Estimated by a model fitted to DFT

Q: What does surrogate HSE06 give for Li at a Ga site paired with Sb substituting for Ga in crystalline InGaZnO4, with Ga and Zn ordered in rows (remark: shallow levels aren't counted)?
A: The (+2/+1) level measured from the valence band maximum is 0.1 eV.